At the ML-r2SCAN level, amorphous Ge47Ta39La14 oxide (remark: a learned potential made the glass) shows a formation energy of -2.68 eV/atom. According to ML-r²SCAN+D3, a-As₁₈Ge₁₃S₃₀Sb₃₉ (remark: a learned potential made the glass) has a formation energy of -0.04 eV/atom. At the ML-r2SCAN level, a-Al₀.₆₂Ta₀.₂Si₀.₁₈O₁.₇₉ (remark: a learned potential made the glass) shows a formation energy of -3.04 eV/atom. At the ML-r2SCAN level, a-La₀.₄₇Si₀.₃₃Ta₀.₁₂Sr₀.₀₈O₁.₇₄₅ (remark: a learned potential made the glass) shows a formation energy of -3.39 eV/atom. At the ML-r²SCAN+D3 level, a-Ge₂₀Se₇₃Si₇ (remark: a learned potential made the glass) shows a formation energy of -0.18 eV/atom. According to ML-r2SCAN, a-Si₀.₇₄Sc₀.₂₆OxNy (N/(N+O) = 0.38) (remark: a learned potential made the glass) has a formation energy of -2.32 eV/atom. According to ML-r²SCAN+D3, a-Ga₁₃Ge₃₀S₂₅Se₃₂ (remark: a learned potential made the glass) has a formation energy of -0.32 eV/atom. According to ML-r2SCAN, a-Si₀.₆₉Sr₀.₃₁OxNy (N/(N+O) = 0.11) (remark: a learned potential made the glass) has a formation energy of -2.82 eV/atom. According to ML-r²SCAN+D3, a-Ga₆Ge₂₄Si₇Te₆₃ (remark: a learned potential made the glass) has a formation energy of 0.00 eV/atom. According to ML-r2SCAN, a-Mg₀.₃₇Al₀.₃₃Si₀.₂₆Ti₀.₀₄O₁.₄₆₅ (remark: a learned potential made the glass) has a formation energy of -3.00 eV/atom. At the ML-r²SCAN+D3 level, a-Ga₇S₅₉Se₂₄Si₁₀ (remark: a learned potential made the glass) shows a formation energy of -0.20 eV/atom. According to ML-r2SCAN, amorphous Y44Sb33Al23 oxide (remark: a learned potential made the glass) has a formation energy of -2.92 eV/atom. According to ML-r²SCAN+D3, a-Ga₇₃Sb₁₁Se₁₆ (remark: a learned potential made the glass) has a formation energy of -0.32 eV/atom. According to ML-r2SCAN, a-Si₀.₅₈Mg₀.₃₂Al₀.₁O₁.₆₃ (remark: a learned potential made the glass) has a formation energy of -2.94 eV/atom. At the ML-r²SCAN+D3 level, a-Ge₂₉Se₄₇Si₉Te₁₅ (remark: a learned potential made the glass) shows a formation energy of -0.17 eV/atom. According to ML-r2SCAN, a-Ta₀.₃₈Y₀.₂₇Si₀.₂Al₀.₁₅O₁.₉₈ (remark: a learned potential made the glass) has a formation energy of -3.20 eV/atom. At the ML-r2SCAN level, a-Y₀.₄₈Si₀.₂₉Al₀.₁₈Ti₀.₀₅O₁.₆₇ (remark: a learned potential made the glass) shows a formation energy of -3.42 eV/atom. According to ML-r2SCAN, amorphous Al44Si39Ta17 oxide (remark: a learned potential made the glass) has a formation energy of -2.99 eV/atom. At the ML-r2SCAN level, a-Si₀.₆₉Ta₀.₃₁O₂.₁₅₅ (remark: a learned potential made the glass) shows a formation energy of -2.93 eV/atom. At the ML-r²SCAN+D3 level, a-S₇Sb₄₃Se₁₀Te₄₀ (remark: a learned potential made the glass) shows a formation energy of -0.05 eV/atom. At the ML-r²SCAN+D3 level, amorphous Ge43As10S47 (remark: a learned potential made the glass) shows a formation energy of -0.14 eV/atom. At the ML-r²SCAN+D3 level, amorphous As29Ge6Ga6S59 (remark: a learned potential made the glass) shows a formation energy of -0.18 eV/atom. At the ML-r²SCAN+D3 level, a-S₄₁Se₅₉ (remark: a learned potential made the glass) shows a formation energy of 0.08 eV/atom. At the ML-r2SCAN level, a-Sc₀.₄₈Al₀.₃₃Si₀.₁₉O₁.₅₉₅ (remark: a learned potential made the glass) shows a formation energy of -3.33 eV/atom.